Machine-learning estimates, not calculations

| Crystal | Functional | Remark | Result |
|---|---|---|---|
| P63/mmc Ti3AlC2(0001) on Pnma FeB(001) | ML-estimated r²SCAN+rVV10 | - | work of interfacial separation 4.94 J/m2 |
| CsHgF3 (110) [Pm-3m] covered by GdNbO4 (110) [C2/c] | ML-estimated r²SCAN+rVV10 | - | work of interfacial separation 1.05 J/m2 |
| CuBS2 (101) [I-42d] covered by ZrCoBi (110) [F-43m] | ML-estimated r²SCAN+rVV10 | - | work of interfacial separation 1.4 J/m2 |
| InI (010) [Cmcm] covered by Ga2O3 (100) [C2/m] | ML-estimated r²SCAN+rVV10 | - | work of interfacial separation 0.39 J/m2 |
| Sr2Nb5O9 (001) [P4/mmm] covered by Nb3Sn (100) [Pm-3n] | ML-estimated r²SCAN+rVV10 | - | work of interfacial separation 1.9 J/m2 |
| Al (111) on KCl (001) (rock salt structure) | ML-estimated r²SCAN+rVV10 | this method failed a lab check: a work of adhesion's change between two substrates | work of separation (WoS) 0.28 J/m2 |
| Fm-3m LaSe(100) on Fm-3m LaSb(100) | ML-estimated r²SCAN+rVV10 | - | work of interfacial separation 0.79 J/m2 |
| I4/mmm In(101) on R-3m PdCoO2(01-12) | ML-estimated r²SCAN+rVV10 | - | work of interfacial separation 1.58 J/m2 |
| GaS (0001) [P63/mmc] covered by Sb (01-15) [R-3m] | ML-estimated r²SCAN+rVV10 | this method failed a lab check: work of separation | work of interfacial separation 0.18 J/m2 |
| Na3P (0001) [P63/mmc] covered by LiTl (110) [Pm-3m] | ML-estimated r²SCAN+rVV10 | this method failed a lab check: work of separation | work of interfacial separation 0.58 J/m2 |
| MnPt (110) [P4/mmm] covered by Ta4N5 (100) [I4/m] | ML-estimated r²SCAN+rVV10 | - | work of interfacial separation 2.78 J/m2 |
| TlI (010) [Cmcm] covered by SrMg2As2 (0001) [P-3m1] | ML-estimated r²SCAN+rVV10 | - | work of interfacial separation 0.41 J/m2 |
| Zn2PN3 (100) [Cmc21] covered by FeP2 (010) [Pnnm] | ML-estimated r²SCAN+rVV10 | - | work of interfacial separation 1.3 J/m2 |
| Cu2ZnSiS4 (010) [Pmn21] covered by MoTe2 (001) [P21/m] | ML-estimated r²SCAN+rVV10 | this method failed a lab check: work of separation | work of interfacial separation 0.44 J/m2 |
| Sb (0001) on BaO-terminated BaSnO3 (001) (cubic perovskite structure) | ML-estimated r²SCAN+rVV10 | this method failed a lab check: a work of adhesion's change between two substrates | work of separation (WoS) 0.44 J/m2 |
| CuI (100) [F-43m] covered by RbGeI3 (100) [Pm-3m] | ML-estimated r²SCAN+rVV10 | - | work of interfacial separation 0.25 J/m2 |
| Pb (111) [Fm-3m] covered by VB2 (10-11) [P6/mmm] | ML-estimated r²SCAN+rVV10 | - | work of interfacial separation 1.45 J/m2 |
| AlSb (100) [F-43m] covered by NbN (10-10) [P-6m2] | ML-estimated r²SCAN+rVV10 | this method failed a lab check: work of separation | work of interfacial separation 1.02 J/m2 |
| TaMoN (001) [P4/nmm] covered by Y2C3 (110) [I-43d] | ML-estimated r²SCAN+rVV10 | - | work of interfacial separation 1.78 J/m2 |
| LaRh (111) [Cmcm] covered by Pt (110) [Fm-3m] | ML-estimated r²SCAN+rVV10 | - | work of interfacial separation 4.26 J/m2 |
| SiC (100) [F-43m] covered by AuZn (100) [Pm-3m] | ML-estimated r²SCAN+rVV10 | this method failed a lab check: work of separation | work of interfacial separation 4.2 J/m2 |
| P4/mmm MnAl(001) on Fm-3m Cu(111) | ML-estimated r²SCAN+rVV10 | - | work of interfacial separation 3.14 J/m2 |
| Fe3O4 (100) [Fd-3m] covered by LuMg (100) [Pm-3m] | ML-estimated r²SCAN+rVV10 | - | work of interfacial separation 3.43 J/m2 |
| ZrGe2 (001) [Cmcm] covered by HoTl (110) [Pm-3m] | ML-estimated r²SCAN+rVV10 | - | work of interfacial separation 2.13 J/m2 |
| LuIr2 (111) [Fd-3m] covered by Ta2N (0001) [P-31m] | ML-estimated r²SCAN+rVV10 | - | work of interfacial separation 6.44 J/m2 |
| Rb2HgO2 (110) [I4/mmm] covered by AgAlTe2 (110) [I-42d] | ML-estimated r²SCAN+rVV10 | - | work of interfacial separation 0.32 J/m2 |
| W (111) [Pm-3n] covered by Nb3Te (111) [Pm-3n] | ML-estimated r²SCAN+rVV10 | - | work of interfacial separation 5.83 J/m2 |
| InAs (110) [F-43m] covered by V2B3 (010) [Cmcm] | ML-estimated r²SCAN+rVV10 | this method failed a lab check: work of separation | work of interfacial separation 2.65 J/m2 |
| Pbcn W2C(101) on R-3m RbErO2(0001) | ML-estimated r²SCAN+rVV10 | this method failed a lab check: work of separation | work of interfacial separation 0.56 J/m2 |
| P63/mmc Zr(10-10) on P63/mmc Nb2GaC(10-10) | ML-estimated r²SCAN+rVV10 | - | work of interfacial separation 3.12 J/m2 |
| Co2FeAl (111) [Fm-3m] covered by Ag (100) [Fm-3m] | ML-estimated r²SCAN+rVV10 | - | work of interfacial separation 2.54 J/m2 |
| I4/m Ti4O5(101) on I-42d CuBS2(101) | ML-estimated r²SCAN+rVV10 | this method failed a lab check: work of separation | work of interfacial separation 2.4 J/m2 |